Machine-learning estimates, not calculations

surrogate r2SCAN+rVV10 gives monoclinic Nb₂Se₃(10-1)/orthorhombic LaScO₃(001) (remark: this method failed a lab check: work of separation) an ideal work of separation of 0.92 J/m². surrogate r2SCAN+rVV10 predicts that SiO₂(101) [I-42d]/palmierite-type Ba₃P₂O₈(0001) has an ideal work of separation of 0.55 J/m². surrogate r2SCAN+rVV10 gives F-43m ScAuSn(100) on R-3m Ba2PCl(10-14) an ideal work of separation of 1.25 J/m². surrogate r2SCAN+rVV10 predicts that hexagonal SrAs(10-10)/tetragonal CuGaTe₂(110) has an ideal work of separation of 0.97 J/m². surrogate r2SCAN+rVV10 gives hexagonal Ho(10-11)/cubic LaMg₂(110) an ideal work of separation of 1.99 J/m². surrogate r2SCAN+rVV10 predicts that Fd-3m HfMo2(100) on P21212 Pd7Se4(010) has an ideal work of separation of 4.44 J/m². surrogate r2SCAN+rVV10 gives I-42d CaGeN2(100) on I41/amd TiO2(101) an ideal work of separation of 1.73 J/m². surrogate r2SCAN+rVV10 gives Fm-3m Pb(100) on Fm-3m Na2Te(111) (remark: this method failed a lab check: work of separation) an ideal work of separation of 0.32 J/m².